Note: every value here is a machine-learned estimate of the named method's result; none was calculated or measured. Some random noise has been added.

Entry for Ir(111) in contact with ZnGa₂O₄(001) across an interface containing S at a coverage of 1/4 ML (remark: not checked against measurements): estimated r²SCAN relaxed separation work (lower of the values for leaving the impurity on the film or on the substrate) = 0.1 J m⁻².
Within estimated r2SCAN+rVV10, the relaxed work of separation (cost per unit area of detaching the film, with the impurity on the more favourable face) for Ni(001)/MgO(001) with N at 8.8 atoms per nm² between film and substrate (remark: this method failed a lab check: a work of adhesion's change between two substrates) comes to 0.7 J m⁻².
Density functional theory with estimated HSE06 puts the binding energy (positive if they attract) (between neutral defects) for Co(i)–Mn(i) in zinc blende ZnS at 1.4 eV.
Next is the (Mo(Si) + Cd(Si)) complex in silicon-I, where estimated HSE06 puts the binding energy (neutral pair from neutral constituents, isolated defects minus complex) at 0.2 eV.
With the estimated HSE06 functional, the complex binding energy (neutral pair from neutral constituents, energy released on pairing) for a vacancy of B next to Se on As's site in cubic BAs (F-43m) works out to 1.6 eV.
As for a defect pair of a vacancy on the O sublattice and substitutional Mg on the Si site (VO–MgSi) in zircon (ZrSiO4), the pairing energy (positive if bound) for neutral pair from neutral constituents with estimated HSE06 comes out at 6.6 eV.
The estimated HSE06 value of the binding energy of the complex (neutral defects, positive = bound) for the scandium–hydrogen complex (Sc_Cd–H_Te) in zinc-blende CdTe (F-43m) is 0.8 eV.
This section concerns the Cu_i defect at the junction of a-Ta₀.₇Ga₀.₃O₂.₂ and Si(001) (remark: an idealized interface; a learned potential made the glass), whose dopant segregation energy (positive if the dopant prefers the semiconductor interior to every interface site) in estimated r²SCAN is -0.90 eV.
The estimated HSE06 functional places the pairing energy (neutral defects, > 0 is attractive) for the lanthanum-cobalt pair (La_Ga–Co_i) in 3C-gallium monophosphide at about 0.7 eV.
The estimated HSE06 functional places the pair binding energy (neutral defects, energy released on pairing) for the Mn-P pair (Mn_i–P_Ge) in zinc-blende Si0.5Ge0.5 (ordered alloy) at 0.7 eV.
The estimated r²SCAN functional places the energy of segregation (dopant at the optimal interface site minus dopant in the semiconductor) for the Cr₃Si/Si(110) interface with N on the Si sublattice (remark: an idealized interface) at about -2.85 eV.
The predicted binding energy for neutral defects (positive means attraction) for Y on Ge's site next to Zr on Si's site in zinc-blende SiGe (F-43m, an ordered alloy), using estimated HSE06, is 2.91 eV.
The estimated r²SCAN value of the segregation energy (negative when the best interface site is more stable than a site inside the semiconductor) for Te on the Ge sublattice at the interface that Ge(111) forms with Pd₂Si (Fe2P type) (remark: an idealized interface) is -1.9 eV.
For interstitial F next to interstitial Ru in zinc-blende SiGe (F-43m, an ordered alloy), the binding energy (positive if they attract) (between neutral defects) at the estimated HSE06 level of theory is about 1.0 eV.
